Machine-learning estimates, not calculations

Q: What does ML-predicted HSE06 give for the +3 state of diffusing Re interstitials in MoS2 (bulk 2H)?
A: The long-range migration barrier is 1.37 eV.

Q: What does estimated HSE06 give for a Cu atom occupying a Ga site next to a vacancy on the O site in beta-Ga2O3 (remark: shallow levels aren't counted)?
A: The (+2/+1) level measured from the valence band maximum is 0.82 eV.

Task: estimate the estimated HSE06 result for the La-on-Ga substitution and Se occupying one N site side by side in hexagonal GaN.
Answer: reaction energy gain for La_Ga(0) + Se_N(+1) → La_Ga–Se_N(+1) -0.12 eV

Task: estimate the ML-predicted HSE06 result for a H_i interstitial beside Ti in place of one Al atom in zinc-blende AlAs (remark: shallow levels aren't counted).
Answer: energy of the 0/-1 transition below the conduction band bottom 0.46 eV